Predictions of a model fitted to DFT for possibly hypothetical materials (not simulated directly).

ML-DFT (r2SCAN) run on rhombohedral FOSm (0001), from the bulk band edges (remark: 4f levels left out) finished: ionization energy = 6.57 eV
ML-r2SCAN+U run on Ga₂O₄V (001) (I4₁/amd), from the bulk band edges finished: ionization energy = 3.91 eV
ML-hybrid DFT (HSE06) run on TaVO5 (P21/c), (102) surface, from the bulk band edges finished: ionization energy = 10.28 eV
ML-hybrid DFT (HSE06) run on As₂BeGe (001) (I4̄2d), from the bulk band edges finished: ionization energy = 5.45 eV
ML-r2SCAN+rVV10 run on CaSe (Pm-3m), (110) surface, from the bulk band edges finished: ionization energy = 4.20 eV
ML-DFT (r2SCAN) run on HfIn₄O₁₂Ti₂ (113) (Cmcm), from the bulk band edges finished: ionization energy = 7.09 eV
ML-hybrid DFT (HSE06) run on B₆HfLi₃O₁₈Tl₃ (0001) (R3̄), from the bulk band edges finished: ionization energy = 7.84 eV
ML-hybrid DFT (HSE06) run on BaZnSe2 (I-42d), (102) surface, from the bulk band edges finished: ionization energy = 5.03 eV
ML-DFT (r2SCAN) run on M'-type GdO₄Ta (010), from the bulk band edges finished: ionization energy = 7.82 eV
ML-hybrid DFT (HSE06) run on O₇Re₂ (122) (P1̄), from the bulk band edges finished: ionization energy = 9.74 eV
ML-DFT (r2SCAN) run on Al₂O₇Te₂ (001) (C2/c), from the bulk band edges finished: ionization energy = 5.88 eV
ML-DFT (r2SCAN) run on Ra2HfF8 (Pnma), (100) surface, from the bulk band edges finished: ionization energy = 7.93 eV